Q: What does ML-HSE06 give for Na9Si2Au3Se43 in Pbca?
A: The estimated band gap is 1.80 eV.